The following values are all machine-learning estimates of the named functional's results, rather than calculations or measurements. Some random noise has been added.

The short answer is that the surrogate r2SCAN+rVV10 interfacial work of separation (both surfaces relaxed, impurity retained by the one that binds it more strongly) for the Cu(111)/Ta-ended ε-Fe2N-type Ta2N(0001) interface with 6.9 Cl atoms per square nanometre (remark: this method has passed no lab check, and failed one on pairs that react) is about 0.30 J/m2.
As for one P atom in place of a host La atom paired with a single O vacancy at nearest-neighbour distance in LaAlO3, the binding energy (separated minus paired, all defects neutral) with surrogate HSE06 comes out at 0.7 eV.
Question: For a single P atom replacing O in the first coordination shell of the Ag interstitial in orthorhombic Si2N2O, what is the pair stabilization energy (energy saved by combining two neutral defects into a neutral complex) in surrogate HSE06? Answer: about 3.5 eV.
The neutral complex binding energy that surrogate HSE06 assigns to the nearest-neighbour configuration of the Sr_Si substitutional defect and interstitial Hf in 4H-SiC is about 4.4 eV.
The surrogate HSE06 number for the neutral-pair binding energy of a defect pair in Ge (Fd-3m) with one Pt atom in place of a host Ge atom next to the Mo_i defect is about 1.7 eV.
Note on a substitutional P atom in the interfacial region of LaIr2 (relaxed from COD 2310884)/Ge(001) (remark: an idealized interface): interfacial dopant segregation energy with surrogate r2SCAN is -2.1 eV.
Surrogate r2SCAN puts the impurity-modified work of separation for the interface between Ru(0001) and C-ended tungsten carbide-type WC(0001) containing 7.5 C atoms per square nanometre (remark: not checked against measurements) at 3.06 J/m².
Note on the W interstitial where Ga meets Si(111) (remark: an idealized interface): interfacial segregation energy with surrogate r2SCAN is -2.07 eV.
Question: For CuZn(110) deposited over 0.45 ML of S on C40-type TaSi2(11-21) (remark: not checked against measurements), what is the film-substrate work of separation (including relaxation, with the impurity remaining on the surface where it is more stable) in surrogate r2SCAN? Answer: 0.75 J/m².
Evaluating the solute segregation energy (energy with the dopant at its preferred interface site less that with it in the semiconductor) for one Fe atom in an interstitial position at an interface site in the NbGe2 (CrSi2 type)/Si(111) stack (remark: an idealized interface) with surrogate r2SCAN gives -2.2 eV.
Evaluating the pair binding strength (energy by which the neutral pair lies below its separate neutral constituents) for a complex of Sn on the Zn sublattice and the Zn monovacancy at nearest-neighbour separation in ZnTe with surrogate HSE06 gives about 2.8 eV.
Going by surrogate r2SCAN, the interfacial segregation energy (energy at the preferred interface site, taking the semiconductor interior as zero) for substitutional S at the interface of Sc5Si3 (Mn5Si3 type) on SiGe(001) (remark: an idealized interface) should be -4.48 eV.
For monolayer MoS2 containing an extra S atom on the monolayer and one Sb atom in place of a host Mo atom as nearest neighbours (remark: all defects neutral), the defect-pair binding energy expected from surrogate HSE06 is about 0.77 eV.
We report the surrogate HSE06 neutral complex binding energy for the 1NN complex of one F atom in place of a host P atom with the Ti_i defect in InP as 1.97 eV.
Surrogate HSE06 pair binding energy for the nearest-neighbour configuration of the Ru_i defect and interstitial B in SiGe (F-43m) (remark: all defects neutral): 1.9 eV.
